# Machine-learning estimates (not first-principles results)

* Im-3m V(111) on P3221 SiO2(10-10): ML-r²SCAN+rVV10 (remark: this method failed a lab check) work of separation (WoS) 3.44 J m-2
* Fm-3m Na2Te(111) on P42/mnm SnO2(101), fit 2: ML-r²SCAN+rVV10 (remark: this method failed a lab check) work of separation (WoS) 0.80 J m-2
* HfC(100) [Fm-3m] on a Na2S5(011) [Pnma] substrate, coincidence cell 2: ML-r²SCAN+rVV10 (remark: this method failed a lab check) work of separation (WoS) 0.64 J m-2
* GaF3(10-14) [R-3c] on a Lu2O3(110) [Ia-3] substrate: ML-r²SCAN+rVV10 (remark: this method failed a lab check) work of separation (WoS) 2.28 J m-2
* I4/mcm CuAl2(101) on F-43m SiC(110): ML-r²SCAN+rVV10 (remark: this method failed a lab check) work of separation (WoS) 2.73 J m-2
* C2/m TaSb2(001) on I-42d ZnGeAs2(100): ML-r²SCAN+rVV10 (remark: this method failed a lab check) work of separation (WoS) 2.03 J m-2
* Co2FeAl(110) [Fm-3m] on a Ta2Si(112) [I4/mcm] substrate, coincidence cell 2: ML-r²SCAN+rVV10 (remark: this method failed a lab check) work of separation (WoS) 4.22 J m-2
* ScAlN2(010) [Pmc2_1] [wurtzite (10-10)] on a PbBr2(100) [Pnma] substrate: ML-r²SCAN+rVV10 (remark: this method failed a lab check) work of separation (WoS) 0.94 J m-2
* Ag2SO4(001) [Fddd] on a Ca2AsI(0001) [R-3m] substrate: ML-r²SCAN+rVV10 (remark: this method failed a lab check) work of separation (WoS) 0.48 J m-2
* MgTe2O5(110) [Pbcn] on a TiW(111) [Fd-3m] [bcc (111)] substrate: ML-r²SCAN+rVV10 (remark: this method failed a lab check) work of separation (WoS) 4.76 J m-2
* CaIn2P2(0001) [P6_3/mmc] on a Ru(10-10) [P6_3/mmc] substrate: ML-r²SCAN+rVV10 (remark: this method failed a lab check) work of separation (WoS) 3.21 J m-2
* CsBr(110) [Pm-3m] on a ZnSe(110) [F-43m] substrate: ML-r²SCAN+rVV10 (remark: this method failed a lab check) work of separation (WoS) 0.28 J m-2